# Machine-learning estimates for real and hypothetical materials (not first-principles results)

compound	functional	conduction band lineup (Sb2Te2Se measured from Rb2Se) [eV]
R-3m Sb2Te2Se(0001) on Fm-3m Rb2Se(111)	ML-r2SCAN+rVV10 with HSE06 band edges	-2.48